Machine-learning estimates, not calculations

Crystal & System & Method & Equilibrium binding energy at the valence band's top [eV] \\
\hline
4H-SiC & Br_C-Ge_Si complex & ML-estimated HSE06 & -0.03 \\